# Values estimated by a neural network for possibly hypothetical materials (not first-principles results)

Calculations on AgSb2PdPt6Rh6 in No. 123 with ML-r2SCAN yield a plasma frequency ωp of 4.35 eV.